## SrMgPd<sub>5</sub> (space group I-4m2, #119)
ML-r²SCAN results
incompressibility: 108 GPa

## C<sub>17</sub>H<sub>15</sub>N<sub>3</sub>S<sub>2</sub> (space group P-1, #2)
ML-r²SCAN+rVV10 results
electron band mass: 5.8 m_e

## Gd<sub>7</sub>Np<sub>8</sub>Ni<sub>8</sub>BiO<sub>48</sub> (space group I4/mmm, #139)
ML-HSE results
estimated bandgap energy: 1.48 eV

## Al<sub>0.0625</sub>Ga<sub>0.9375</sub>As<sub>0.8125</sub>Sb<sub>0.1875</sub>/In<sub>0.5625</sub>Al<sub>0.4375</sub>P heterostructure grown on GaSb(001)
ML-HSE06 + SOC results
remark: this method failed a lab check
VBM of the first layer relative to the second layer: 0.69 eV

## LaPtGa<sub>2</sub>Si (space group I4mm, #107), (114) surface
ML-r²SCAN results
meta-GGA (r2SCAN) adsorption energy for *S: -2.02 eV

## MgZn2S3 (space group Cmc21), Mg and S on each other's sites, charge: 0
ML-r²SCAN results
total energy change on exchanging the positions of two nearby atoms: 7.24 eV

## Au<sub>2</sub>Th<sub>6</sub>BePt (space group Fm-3m, #225)
ML-r²SCAN results
shear modulus G: 30.0 GPa

## La<sub>2</sub>Sc<sub>7</sub>Sn<sub>4</sub>Rh<sub>10</sub> (space group R3m, #160)
ML-r²SCAN results
intraband plasma frequency: 2.49 eV

## 1L-WSi<sub>2</sub>N<sub>4</sub>/ZrSiS interface
ML-r²SCAN+rVV10 results
unrelaxed separation energy per unit area: 0.32 J m⁻²

## PSbO<sub>5</sub> (space group C2/c, #15)
ML-HSE results
enthalpy of formation: -1.78 eV/atom

## manganese (space group I-43m, #217), single aluminum impurity atom
ML-r²SCAN results
solution energy relative to the elemental solute: -0.81 eV

## Cu4Se3 (space group P63/m), (11-20) surface
ML-r²SCAN results
workfunction: 5.52 eV